Estimates from a network trained on simulations for known or invented materials (not first-principles results)

## MgHf7O6N6 (Pa-3)
ML-r²SCAN results
formation energy from the elements: -2.68 eV/atom

## Ni7Hf3K4O15 (R-3)
ML-r²SCAN+U results
hole effective mass: 6.3 m₀

## Co3EuNaCs2Br6Cl6 (P-1)
ML-r²SCAN+rVV10 results
hole effective mass: 15.4 m₀

## Hg2K3F7 (I4/mmm)
ML-r²SCAN results
predicted band gap: 1.70 eV

## SnRh4Sb (P21/m)
ML-HSE results
predicted band gap: 0.00 eV

## CuCo5Hf6 (Immm)
ML-r²SCAN results
formation energy from the elements: -0.34 eV/atom

## ordered In0.75Ga0.25Te (P-1)
ML-HSE results
predicted band gap: 1.12 eV

## Sr9TiCuSb9Pt8 (R3m)
ML-r²SCAN results
bulk modulus B: 70 GPa

## WCaN3 (P1)
ML-r²SCAN results
static relative permittivity: 19.1

## Cu2SrTe2 (Pnma), Mn_Cu, in the growth that favours it most
ML-r²SCAN+rVV10 with HSE06 band edges results
remark: further charges may be stable
defect formation energy E^f for a mid-gap Fermi level: 1.16 eV

## FeTi2O10 (P-1)
ML-r²SCAN+rVV10 results
remark: without LO-TO splitting
top zone-centre optical mode: 1474 cm-1

## TlPu2F7 (Cmmm)
ML-r²SCAN results
formation energy from the elements: -3.65 eV/atom

## 1L-PtSe2 supported on Sb (0001)
ML-r²SCAN+rVV10 with HSE06 band edges results
remark: this method failed a lab check
electron barrier height: 0.41 eV

## NiMgGd2O6 (P21/c)
ML-r²SCAN results
shear modulus G: 90 GPa

## Cu2AsPO7 (Cm), (001) surface, from the bulk band edges
ML-r²SCAN results
E_vac − E_VBM: 7.42 eV

## ErPt3/AlN (0001) interface
ML-r²SCAN with HSE06 band edges results
remark: this method failed a lab check; 4f levels left out
electron barrier height: 2.90 eV

## amorphous AlTaSiOx (Al:Ta:Si = 76:18:6)
an ML model of a learned potential results
ρ: 4.09 g/cc

## Au16Sn4InMg3La8 (P-1)
ML-r²SCAN results
predicted band gap: 0.00 eV

## Cu3Al (001) (Pmmn) deposited on YNiSb (110) (F-43m)
ML-r²SCAN+rVV10 with HSE06 band edges results
remark: this method failed a lab check
electron barrier height: 0.16 eV

## Co2NbTi4TaO16 (C2/c)
ML-r²SCAN+U results
predicted band gap: 1.89 eV

## In4Ir2Mg (R-3m)
ML-r²SCAN results
free-carrier plasma frequency: 5.09 eV

## amorphous Nb44Si32Te12Se12
ML-r²SCAN+rVV10 results
remark: a learned potential made the glass
ρ: 6.15 g/cc

## Sn2Ga2O5(110) slab (Pbcn)
ML-r²SCAN results
surface formation energy: 0.47 J m-2

## In0.6875Ga0.3125As/In0.375Al0.625As0.25Sb0.75 heterostructure grown on InP(001)
ML-HSE06 + SOC results
remark: this method failed a lab check
valence band offset (first layer relative to the second layer): -0.50 eV